Estimates, from a fitted model

# ML-estimated average atomic volume [Å^3]; ML-estimated Debye temperature Θ_D [K]; ML-estimated thermal expansion coefficient [10⁻⁶/K]; ML-estimated Youngs modulus [GPa]
LaMnCuAs2 is 20 268 15 100
PrGa12Ru4 is 16.8 327 12 160
GaAgCl4 is 27 143 23 14
Pb(AuS)2 is 23 120 13 31
PAu4 is 17.6 138 16 62
Pd(SbF6)2 is 14.1 232 23 34
CsTlPbS4 is 30 137 22 23
Ca6La2Sn4O17 is 13.6 482 9 170